ML-r²SCAN+rVV10 predicts that a film of Cr (110) on V-ended VB2 (0001) (remark: this method failed a lab check) has a W_sep of 5.0 J m⁻². ML-r²SCAN+rVV10 gives NiAl(110) on MoC(10−11) (tungsten carbide structure) (remark: this method failed a lab check) a W_sep of 3.2 J m⁻². ML-r²SCAN+rVV10 gives a film of Mg (0001) on rutile-structured SiO2 (100) (remark: this method failed a lab check) a W_sep of 0.2 J m⁻². ML-r²SCAN+rVV10 gives a film of TiN (001) on MoO2 (100) (remark: this method failed a lab check) a W_sep of 1.5 J m⁻². ML-r²SCAN+rVV10 predicts that a film of Mg (0001) on MgCO3 (10−14) (remark: this method failed a lab check) has a W_sep of 0.4 J m⁻². ML-r²SCAN+rVV10 gives a film of Hf (0001) on YSi (010) (remark: this method failed a lab check) a W_sep of 2.5 J m⁻². ML-r²SCAN+rVV10 predicts that Al(111) on La2SiO5(−101) (X1 oxyorthosilicate structure) (remark: this method failed a lab check) has a W_sep of 0.9 J m⁻². ML-r²SCAN+rVV10 predicts that a film of Sn (100) on Nb2C (01−12) (remark: this method failed a lab check) has a W_sep of 2.8 J m⁻². ML-r²SCAN+rVV10 gives a film of Ir (111) on LaGaO3 (120) (remark: this method failed a lab check) a W_sep of 1.5 J m⁻². ML-r²SCAN+rVV10 gives Hf(0001) on VN(110) (rock salt structure) (remark: this method failed a lab check) a W_sep of 4.6 J m⁻². ML-r²SCAN+rVV10 predicts that a film of Pt (001) on TaN-ended Ta2N (10−11) (remark: this method failed a lab check) has a W_sep of 4.1 J m⁻². ML-r²SCAN+rVV10 predicts that a film of Pd (111) on KBr (110) (remark: this method failed a lab check) has a W_sep of 0.7 J m⁻². ML-r²SCAN+rVV10 gives a film of Ca (111) on NiSi (111) (remark: this method failed a lab check) a W_sep of 2.5 J m⁻². ML-r²SCAN+rVV10 predicts that a film of Au (001) on NiSi (111) (remark: this method failed a lab check) has a W_sep of 2.6 J m⁻². ML-r²SCAN+rVV10 gives a film of K (110) on NbO (110) (remark: this method failed a lab check) a W_sep of 1.0 J m⁻². ML-r²SCAN+rVV10 predicts that a film of Ir (001) on BaWO4 (001) (remark: this method failed a lab check) has a W_sep of 1.0 J m⁻². ML-r²SCAN+rVV10 gives Sc(0001) on In2O3(110) (bixbyite structure) (remark: this method failed a lab check) a W_sep of 4.4 J m⁻². ML-r²SCAN+rVV10 predicts that a film of TiAl (101) on BaWO4 (001) (remark: this method failed a lab check) has a W_sep of 1.1 J m⁻². ML-r²SCAN+rVV10 predicts that a film of Ni (001) on CaF2 (110) (remark: this method failed a lab check) has a W_sep of 0.7 J m⁻². ML-r²SCAN+rVV10 predicts that Ni(111) on Pt2Si(101) (ThH2 structure) (remark: this method failed a lab check) has a W_sep of 3.2 J m⁻². ML-r²SCAN+rVV10 predicts that a film of CuAu (101) on LaGaO3 (010) (remark: this method failed a lab check) has a W_sep of 1.7 J m⁻². ML-r²SCAN+rVV10 gives a film of V (110) on Sr-ended SrHfO3 (101) (remark: this method failed a lab check) a W_sep of 1.5 J m⁻². ML-r²SCAN+rVV10 gives a film of Sn (100) on MgCO3 (10−14) (remark: this method failed a lab check) a W_sep of 0.3 J m⁻². ML-r²SCAN+rVV10 gives a film of TiN (001) on B-ended TaB2 (0001) (remark: this method failed a lab check) a W_sep of 2.1 J m⁻².